Estimates, from a fitted model

Columns: ML-estimated room-temperature thermal conductivity [W/(m K)]; ML-estimated linear thermal expansion coefficient [10⁻⁶/K]; ML-estimated atomic volume [Å³]; ML-estimated highest zone-centre phonon frequency [cm-1]
GePdY: 13.3, 13.5, 19.11, 230
CsPd2Br5: 0.84, 30.7, 31.5, 260
RbSc(MoO4)2: 2.48, 17.3, 17.82, 970
Gd0.4Ce0.6CoGe3: 9.0, 13.2, 18.01, 310
Zn0.9Mg0.1Se: 5.3, 7.9, 23.0, 290
In7GaP8 (F-43m, #216): 15.4, 5.1, 24.7, 340
Hg0.88Cd0.12Te: 0.87, 5.4, 33.6, 150
HgSc2S4 (Fd-3m, #227): 2.07, 8.4, 21.9, 370